Estimated by a model fitted to DFT

| Formula | Functional | Remark | W_sep [J/m²] |
|---|---|---|---|
| Li (111) on a NdGa2 (0001) substrate | estimated r²SCAN+rVV10 | - | 1.95 |
| ErAs (100) on a VB (010) substrate | estimated r²SCAN+rVV10 | - | 2.55 |
| P6/mmm TiB2(10-12) on Pnnm PtO2(100) | estimated r²SCAN+rVV10 | this method failed a lab check: work of separation | 4.57 |
| ScAs (100) on a ZnSiAs2 (100) substrate | estimated r²SCAN+rVV10 | this method failed a lab check: work of separation | 0.56 |
| B6P (10-11) on a SnSe (100) (Pnma) substrate | estimated r²SCAN+rVV10 | - | 1.26 |
| MnPd (001) on a BaSnO3 (110) substrate | estimated r²SCAN+rVV10 | this method failed a lab check: work of separation | 2.44 |
| P6/mmm YCo5(10-10) on Fddd Sc2S3(001) | estimated r²SCAN+rVV10 | this method failed a lab check: work of separation | 1.96 |
| P4/mbm Nb3B2(100) on P6222 CrSi2(10-10) | estimated r²SCAN+rVV10 | this method failed a lab check: work of separation | 5.49 |
| BaAl2O4 (0001) on a CaGa4O7 (20-1) substrate | estimated r²SCAN+rVV10 | - | 1.85 |
| ThRh3 (111) on a Ti3Ge (101) substrate | estimated r²SCAN+rVV10 | - | 4.07 |
| YScO3 (001) on an AlInP2 (100) [zincblende (110)] substrate | estimated r²SCAN+rVV10 | - | 2.11 |
| AlB2-type YSi2 (11-20) on a Ba2ZnN2 (001) substrate | estimated r²SCAN+rVV10 | this method failed a lab check: work of separation | 0.96 |
| hexagonal C (0001) on a Ba2In2O5 (100) substrate | estimated r²SCAN+rVV10 | this method failed a lab check: work of separation | 0.28 |
| Ir2Si (010) on a NaI (100) substrate | estimated r²SCAN+rVV10 | this method failed a lab check: work of separation | 0.59 |
| NiSb (10-10) on a PdHg (101) substrate | estimated r²SCAN+rVV10 | - | 1.57 |
| Pd4Se (001) on a CaZnF4 (001) substrate | estimated r²SCAN+rVV10 | this method failed a lab check: work of separation | 0.67 |